{"formula": "F6FeHHg", "sg": "P-31c, trigonal", "xc": "ML-r²SCAN shifted to the HSE06 gap", "refractive index n (λ → ∞)": 1.60}
{"formula": "B12H12In", "sg": "P-1, triclinic", "xc": "ML-r²SCAN+rVV10 shifted to the HSE06 gap", "refractive index n (λ → ∞)": 1.93}